Approximate values from a learned model for materials that may not exist (not first-principles results).

At the ML-HSE level, Bi2SnO4 in P4mm shows a predicted least direct gap with spin-orbit coupling of 1.11 eV.

According to ML-r²SCAN, CaLiPt2Sc2 in P4/mmm has a lowest plasmon of 11.0 eV.

According to ML-r²SCAN, Lu2CoBe6 in Pbam has a daylight through a 10 nm film of 26.6 %.

At the ML-r2SCAN shifted to the HSE06 gap level, NaMn3CrTe5 in Ama2 shows a birefringence at 589 nm of 0.41.

According to ML-r²SCAN, Ba4Si3Cu in Pmm2 has a reflectance (650 nm) of 39.8 %.

According to ML-revTPSS, RhMo2 in P-3m1 has a states at Fermi level of 0.76 per eV per atom.

According to ML-r²SCAN, Hf6Ge2As in P-62m has an interband ε2 (1.25 eV) of 29.6.

According to ML-r2SCAN+rVV10, Cd3UBr6 in R3m has a predicted band gap with spin-orbit coupling of 0.60 eV.

At the ML-r²SCAN level, SrCoAu in P21/c shows an interband ε2 (1.25 eV) of 22.6.

According to ML-r²SCAN, Mg6NiBi2 in P-62m has a resistivity times mean free path of 22.5 ×10⁻¹⁶ Ω m².

At the ML-r2SCAN+rVV10 level, TeSeO4 in R3c shows a zero point energy of 62.3 meV/atom.

At the ML-r2SCAN+rVV10 and r2SCAN level, antifluorite Na2O shows an electron polaron mass of 0.52 m_e.